ML estimates (not simulated directly).

ML-r2SCAN meta-GGA gives Ta2InC (space group P63/mmc) a universal anisotropy index of 0.13.
ML-r2SCAN meta-GGA gives Mg5Zn4In5Ru2 intermetallic (space group I-4m2) a universal anisotropy index of 0.4.